Formula  Theory  Remark  Valence band offset (film relative to the substrate) [eV]
AlAs(110) [F-43m]/SrMoO4(001) [I41/a]  ML-r2SCAN+rVV10 with HSE06 band edges  -  3.8
ZrO2(100) [Pca21]/AlSe2(100) [Pa-3]  ML-r2SCAN+rVV10 with HSE06 band edges  -  -3.1
BaCu4S3(011) [Cmcm]/BaSnF6(11-20) [R-3]  ML-r2SCAN+rVV10 with HSE06 band edges  -  6.4
P63mc CdBr2(0001) [4H polytype] on P63/m Ca5P3O12F(11-20)  ML-r2SCAN+rVV10 with HSE06 band edges  -  -0.6
CaS(100) [Fm-3m]/InN(11-20) [P63mc]  ML-r2SCAN+rVV10 with HSE06 band edges  -  -0.4
NaInS2(10-14) [R-3m]/BaO2H2(10-1) [P21/c]  ML-r2SCAN+rVV10 with HSE06 band edges  -  1.4
MgF2(100) [P42/mnm]/AlTaO4(010) [Pbcn]  ML-r2SCAN+rVV10 with HSE06 band edges  -  -3.1
Sr3P4(110) [Fdd2]/NaHoS2(0001) [R-3m], coincidence cell 4  ML-r2SCAN+rVV10 with HSE06 band edges  4f levels left out  1.6